Machine-learning estimates, not calculations

Compound & Functional & Ideal work of separation (W_sep) [J/m^2] \\
\hline
I4/mmm WSi2 (001)/Pm-3m TiTc (100) & ML-r²SCAN+rVV10 & 6.9 \\
Pa-3 MgSe2 (100)/I-42m Cu2CdSnTe4 (001) & ML-r²SCAN+rVV10 & 0.6 \\
Im-3m Cr (111)/P-3m1 Sc2C (0001) & ML-r²SCAN+rVV10 & 2.4 \\
Immm Nb3B4 (101)/P4/mbm Mo3B2 (100) & ML-r²SCAN+rVV10 & 4.8 \\